Output of a DFT surrogate for possibly hypothetical materials (not calculations)

With ML-DFT (r2SCAN), we obtain for La2Pd4In3Sb (space group P-4m2) a reflectivity (550 nm) of 53.2 %.
Calculations on SrSiBi2 (space group Cmcm) with ML-r2SCAN+rVV10 yield a reflectivity (550 nm) of 49.5 %.
Calculations on Sc2Cu14Te7Se8 (space group P2) with ML-DFT (r2SCAN) yield a reflectivity (550 nm) of 22.9 %.
Calculations on CaPtB (space group I41md) with ML-DFT (r2SCAN) yield a reflectivity (550 nm) of 44.6 %.
Calculations on Hf11MgTiCo8Au (space group Pmma) with ML-DFT (r2SCAN) yield a reflectivity (550 nm) of 48.4 %.
Calculations on LaAuZn2Sn (space group I-4m2) with ML-DFT (r2SCAN) yield a reflectivity (550 nm) of 56.1 %.
Calculations on LaCu3Ge2 (space group P6_3/mmc) with ML-DFT (r2SCAN) yield a reflectivity (550 nm) of 50.3 %.
With ML-DFT (r2SCAN), we obtain for Hf4Al4Ir3Pt4 (space group I4/mmm) a reflectivity (550 nm) of 45.8 %.
With ML-DFT (r2SCAN), we obtain for TiCuSnSb (space group P4/nmm) a reflectivity (550 nm) of 53.5 %.
With ML-DFT (r2SCAN), we obtain for Zr6ScTa2Ga6Ir (space group Cmmm) a reflectivity (550 nm) of 50.6 %.
With ML-DFT (r2SCAN), we obtain for Mg2Ti2Al8CoIr2Ru (space group Amm2) a reflectivity (550 nm) of 52.5 %.
With ML-DFT (r2SCAN), we obtain for Ca2NiAg (space group Pnma) a reflectivity (550 nm) of 59.1 %.
Calculations on Ca4Zr3Zn (space group Cmcm) with ML-DFT (r2SCAN) yield a reflectivity (550 nm) of 59.3 %.
With ML-DFT (r2SCAN), we obtain for V4Ga3Al (space group P4/m) a reflectivity (550 nm) of 52.0 %.
Calculations on Sc2Co2Bi (space group Immm) with ML-DFT (r2SCAN) yield a reflectivity (550 nm) of 52.0 %.
Calculations on Ta3CCd (space group Cmcm) with ML-DFT (r2SCAN) yield a reflectivity (550 nm) of 50.7 %.
Calculations on Y4Zr2Zn3PdAu12 (space group P-3m1) with ML-DFT (r2SCAN) yield a reflectivity (550 nm) of 54.6 %.
With ML-DFT (r2SCAN), we obtain for MnAu3Zn4 (space group I4/mmm) a reflectivity (550 nm) of 62.2 %.
Calculations on VPb4 (space group Im-3m) with ML-DFT (r2SCAN) yield a reflectivity (550 nm) of 63.4 %.
With ML-DFT (r2SCAN), we obtain for Y2Cu3ZnB4 (space group Cmce) a reflectivity (550 nm) of 45.7 %.
Calculations on CaLa2Rh (space group R-3m) with ML-DFT (r2SCAN) yield a reflectivity (550 nm) of 44.8 %.
Calculations on Zr2AsN (space group R-3m) with ML-DFT (r2SCAN) yield a reflectivity (550 nm) of 52.4 %.
With ML-DFT (r2SCAN), we obtain for V4Ti4Mo3 (space group I4/mmm) a reflectivity (550 nm) of 55.2 %.
Calculations on Sr4MgZn (space group P4/mmm) with ML-DFT (r2SCAN) yield a reflectivity (550 nm) of 61.8 %.
With ML-DFT (r2SCAN), we obtain for Y2SnN (space group P6_3/mmc) a reflectivity (550 nm) of 51.0 %.
With ML-DFT (r2SCAN), we obtain for SrCu2Ga3 (space group Cmcm) a reflectivity (550 nm) of 60.4 %.
Calculations on InTeS2 (space group R-3m) with ML-DFT (r2SCAN) yield a reflectivity (550 nm) of 36.3 %.
With ML-DFT (r2SCAN), we obtain for Sr5AlSn2 (space group Pbam) a reflectivity (550 nm) of 48.0 %.
With ML-DFT (r2SCAN), we obtain for YInZr2N4 (space group Imma) a reflectivity (550 nm) of 24.6 %.
Calculations on YAg4Mg4 (space group I4/m) with ML-DFT (r2SCAN) yield a reflectivity (550 nm) of 69.3 %.
Calculations on YNi2Zn3 (space group P6/mmm) with ML-DFT (r2SCAN) yield a reflectivity (550 nm) of 49.4 %.
With ML-DFT (r2SCAN), we obtain for CaPu2ScTe4 (space group P2/m) a reflectivity (550 nm) of 19.2 %.